Estimates for ideal, clean interfaces

hexagonal Dy(10-10) on a hexagonal YSi2(10-10) substrate was studied in surrogate r2SCAN+rVV10, where its work of separation equals 2.59 J/m².
Within surrogate r2SCAN+rVV10, tetragonal CaZnF4(001) on a tetragonal Na2HgO2(001) substrate is found to have a work of separation of 0.43 J/m².
cubic Fe3Al(100) on a tetragonal Sr2TiO4(001) substrate was studied in surrogate r2SCAN+rVV10 (remark: this method failed a lab check: work of separation), where its work of separation equals 1.48 J/m².
cubic NdHg(110) on a tetragonal BaWO4(001) substrate was studied in surrogate r2SCAN+rVV10 (remark: this method failed a lab check: work of separation), where its work of separation equals 0.89 J/m².
Within surrogate r2SCAN+rVV10, P63/mmc Pt2Si3(10-10) on Fd-3m HfW2(100) is found to have a work of separation of 4.59 J/m².
cubic LaRu2(100) on a cubic AlAs(100) substrate was studied in surrogate r2SCAN+rVV10 (remark: this method failed a lab check: work of separation), where its work of separation equals 3.13 J/m².
Within surrogate r2SCAN+rVV10, trigonal Ta2C(01-11) on an orthorhombic Rb2PtS2(011) substrate (remark: this method failed a lab check: work of separation) is found to have a work of separation of 0.91 J/m².
hexagonal NbGe2(10-11) on a cubic SrO(100) substrate was studied in surrogate r2SCAN+rVV10 (remark: this method failed a lab check: work of separation), where its work of separation equals 1.03 J/m².
tetragonal TaTe4(100) on a tetragonal LaOF(101) substrate was studied in surrogate r2SCAN+rVV10 (remark: this method failed a lab check: work of separation), where its work of separation equals 0.37 J/m².
Fm-3m Th(111) on Pm-3m TiTc(110) was studied in surrogate r2SCAN+rVV10, where its work of separation equals 3.55 J/m².
cubic HfN(100) on a cubic Al(110) substrate was studied in surrogate r2SCAN+rVV10, where its work of separation equals 1.73 J/m².
Within surrogate r2SCAN+rVV10, tetragonal MgGeP2(110) on an orthorhombic GeF2(100) substrate is found to have a work of separation of 0.74 J/m².
tetragonal KAgO(101) on a monoclinic YTaO4(001) substrate was studied in surrogate r2SCAN+rVV10, where its work of separation equals 0.72 J/m².
Within surrogate r2SCAN+rVV10, I4/mcm Mo5Si3(110) on P63/mcm Hf5Al3N(10-10) is found to have a work of separation of 3.74 J/m².
P63/mmc TaS2(0001) on Im-3m Na(110) was studied in surrogate r2SCAN+rVV10, where its work of separation equals 1.77 J/m².
cubic ErSb(100) on a cubic LaCd(110) substrate was studied in surrogate r2SCAN+rVV10, where its work of separation equals 1.44 J/m².